ML-r2SCAN gives monoclinic SnBaTeO6 in C2/c a phonon free energy at 600 K of -54 meV/atom.
ML-r2SCAN+rVV10 gives tetragonal Sn11Fe20Ba11 in I4/mmm a slope of ln(magnetic moment) vs. ln(volume) of 0.3.